# Estimates from a network trained on simulations for materials that may not exist (not simulated directly)

[ML-r²SCAN] Ca₃La₈Y₃Zr₂Sn [P4mm, no. 99]: hydrostatic bulk modulus = 32 GPa
[ML-r²SCAN] LaY₂Mg₂Zr₆Ga₄ [I4̄m2, no. 119]: Im ε_inter at ħω = 0.5 eV = 64
[ML-r2SCAN+rVV10] AgAc₃P₂Te₂ [P4̄m2, no. 115]: vibrational free energy at 298 K = -52 meV/atom
[ML-r2SCAN+rVV10] Pb₂(BiF₄)F₃ [Cmcm, no. 63]: cohesion energy = 4.08 eV/atom
[ML-r2SCAN+rVV10] SrBiO₃(010)/BAs(111)A, lattice match 3: interfacial dipole energy = -0.40 eV
[ML-r2SCAN+U+rVV10] C₂H₉ZnNbO₇P₂ [P1̄, no. 2]: elastic constant C66 = 15.3 GPa
[ML-r²SCAN] Y₂RhAu₂ [C2/m, no. 12]: universal anisotropy index A^U = 0.93
[ML-r2SCAN+rVV10] La₅P₈Ru₄S₃ [Pmc2₁, no. 26]: magnitude of the spin polarization at the Fermi level = 3.3 %
[ML-r²SCAN] La₃Ca₂In₃ [Fdd2, no. 43]: V/N = 32.8 Å³/atom
[ML-r²SCAN] Ba₃In₄Te₃Pd₃F₄ [C2, no. 5]: tensile modulus = 53 GPa
[ML-r²SCAN] Sc₃Au [Immm, no. 71]: Im ε_inter at ħω = 0.75 eV = 37.6
[ML-r2SCAN+rVV10] tellurium disulfide (TeS₂) [P2₁, no. 4]: elastic constant C11 = 26 GPa